| crystal | space group | case | functional | remark | result |
|---|---|---|---|---|---|
| RbCu₂SiSe₂F₃ | P4̄ | - | ML-HSE06 | - | energy of formation -1.74 eV per atom |
| VS₂Cl₂ in bilayer form | - | - | ML-r2SCAN+rVV10 | this method failed a lab check | work of separation 0.223 J/m² |
| KSrAgP₂RuO₉ | P1̄ | - | ML-r2SCAN+rVV10 | - | energy of formation -2.18 eV per atom |
| Zn₁₅Cd₁₅Pt₂O₃₂ | Cmcm | - | ML-r2SCAN+rVV10 | - | shear modulus 36.6 GPa |
| Cs₃Mg₂PO₆ | Fddd | - | ML-r2SCAN+U | - | shear modulus 16.4 GPa |
| ZnSi(TmO₃)₂(0001) surface | R3̄ | - | ML-r2SCAN | - | surface energy 1.06 J/m² |
| Mg₃FeCo₃Si₂Rh₃ | F4̄3m | - | ML-r2SCAN | - | plasma frequency 3.66 eV |
| Sr₂(SeO₄)F₂ | C2/c | Fᵢ | ML-r2SCAN with HSE06 band edges | further charges may be stable | transition level above valence band (+1/0) 1.38 eV |
| film of Li(110) on X2 oxyorthosilicate-structured Y₂SiO₅(001) | - | - | ML-r2SCAN+rVV10 | this method failed a lab check | work of separation 1.15 J/m² |
| V₂W₄Mo₃ | I4/mmm | - | ML-r2SCAN | - | shear modulus 120 GPa |
| film of Sr(111) on olivine-structured BeAl₂O₄(101) | - | - | ML-r2SCAN+rVV10 | this method failed a lab check | work of separation 1.40 J/m² |
| Ca₄SiS₂ | I4̄2d | - | ML-r2SCANh | - | predicted band gap 1.56 eV |
| amorphous Ga-Te-Ge-Se (21 at.% Te, 17 at.% Ge and 9 at.% Se, balance Ga) | - | - | ML-HSE06 | a learned potential made the glass | predicted gap without tail states 1.73 eV |
| Fe3Te4 | R-3 | (10-11) surface | ML-r2SCAN | - | adsorption energy of OOH by r2SCAN 4.03 eV |
| K₄Cu₃Cl₁₀ | Fmm2 | - | ML-r2SCAN | - | plasma energy in r2SCAN 1.31 eV |
| BaPtO3 | Cmcm | - | ML-r2SCAN | - | shear modulus 54 GPa |
| Mg₅TeS₄ | I4̄ | - | ML-HSE06 | - | predicted band gap 3.72 eV |
| Ba₁₀Ca₃Te₁₁S₈ | P3̄m1 | - | ML-r2SCAN+rVV10 | - | shear modulus 18.0 GPa |
| K₂Na₃SiP₃ | Pnma | Vac_Si, in the growth that favours it most | ML-r2SCAN with HSE06 band edges | further charges may be stable | formation energy with Fermi level in mid gap 1.25 eV |
| P₀.₆Si₀.₄O₂.₃/GaN interface | - | - | ML-r2SCAN with hybrid band edges | a learned potential made the glass; this method failed a lab check | electron barrier 4.55 eV |
| AlGe₄(211) surface | I4₁/a | - | ML-r2SCAN | - | surface energy 0.81 J/m² |
| Rh3Ir2Al5 | R-3m | - | ML-r2SCAN | - | bulk modulus 227 GPa |
| CaGd₂TiO₆ | R3 | Ca_Gd | ML-HSE06 | further charges may be stable | transition level above valence band (0/-1) 0.69 eV |
| Y3Rh4As4 | Immm | (001) surface | ML-r2SCAN | - | surface energy 1.24 J/m² |